Estimated by a model fitted to DFT

With ML-predicted r2SCAN+rVV10, we obtain for cubic YH2(111) deposited on orthorhombic Ca3GeO(011) (remark: this method failed a lab check: work of separation) a work of separation of 1.54 J/m².
Calculations on the CuAu(101)/Al2SiO5(101) interface with ML-predicted r2SCAN+rVV10 (remark: this method failed a lab check: a work of adhesion's change between two substrates) yield a work of separation of 0.71 J/m².
Calculations on monoclinic Ni3Sn4(001) deposited on tetragonal MnPd(001) with ML-predicted r2SCAN+rVV10 yield a work of separation of 3.53 J/m².
With ML-predicted r2SCAN+rVV10, we obtain for AgMg(110) on YF3(010) (β-YF3 structure) (remark: this method failed a lab check: a work of adhesion's change between two substrates) a work of separation of 0.37 J/m².
Calculations on the Ca(111)/Re-terminated ReB2(0001) interface with ML-predicted r2SCAN+rVV10 (remark: this method has passed no lab check, and failed one on pairs that react) yield a work of separation of 2.42 J/m².
Calculations on the AgMg(110)/diamond-type C(110) interface with ML-predicted r2SCAN+rVV10 (remark: this method failed its lab check) yield a work of separation of 2.28 J/m².
With ML-predicted r2SCAN+rVV10, we obtain for the AgMg(110)/ZrC(110) interface (remark: this method has passed no lab check, and failed one on pairs that react) a work of separation of 2.49 J/m².
Calculations on tetragonal SrMoO4(001) deposited on rhombohedral NaYS2(10-14) with ML-predicted r2SCAN+rVV10 yield a work of separation of 0.93 J/m².
Calculations on hexagonal MgB2(10-10) deposited on rhombohedral RbSmO2(0001) with ML-predicted r2SCAN+rVV10 (remark: this method failed a lab check: work of separation) yield a work of separation of 0.55 J/m².
Calculations on Fm-3m NaCl(100) on P4/nmm WO3(001) with ML-predicted r2SCAN+rVV10 yield a work of separation of 0.23 J/m².
With ML-predicted r2SCAN+rVV10, we obtain for hexagonal LiPd(10-11) deposited on tetragonal RuO2(110) a work of separation of 2.34 J/m².
Calculations on Fm-3m Al(100) on Cmcm HfSi2(021) with ML-predicted r2SCAN+rVV10 yield a work of separation of 1.9 J/m².
Calculations on cubic Bi12GeO20(110) deposited on trigonal Ge3N4(10-10) with ML-predicted r2SCAN+rVV10 yield a work of separation of 1.65 J/m².
Calculations on the Re(0001)/Mo2C(101) interface with ML-predicted r2SCAN+rVV10 (remark: this method has passed no lab check, and failed one on pairs that react) yield a work of separation of 4.54 J/m².
Calculations on tetragonal NbPd3(112) deposited on cubic TbMg(111) with ML-predicted r2SCAN+rVV10 yield a work of separation of 3.07 J/m².
With ML-predicted r2SCAN+rVV10, we obtain for cubic VN(100) deposited on cubic YPtSb(100) (remark: this method failed a lab check: work of separation) a work of separation of 1.55 J/m².